# Machine-learning estimates for real and hypothetical materials

ML-DFT (r2SCAN) predicts that Cd3BeO in R3m has a longitudinal speed of sound of 3.88 km/s.

ML-DFT (r2SCAN) gives Sr2AlGe2 in C2/m a longitudinal speed of sound of 4.22 km/s.